Machine-learning estimates for possibly hypothetical materials:

We ran ML-r2SCAN on HfDy2O5 (space group Pnma) and found that its zero point energy is 60.4 meV/atom.

When CsK2HoAs2O8 (space group P-3m1) is calculated with ML-r2SCAN, the zero point energy is 59.6 meV/atom.